Estimates from a network trained on simulations for known or invented materials:

Q: What does ML-r²SCAN+U shifted to the HSE06 gap give for Fe5Mn5Mg7Ge6O32 (space group P-1)?
A: The Abbe number is 15.4.